Surrogate-model predictions for possibly hypothetical materials

Compound & Space group & Functional & Re εr at 633 nm wavelength \\
\hline
FeSc2RuTe6 & Pc & ML-DFT (r2SCAN) & 9.1 \\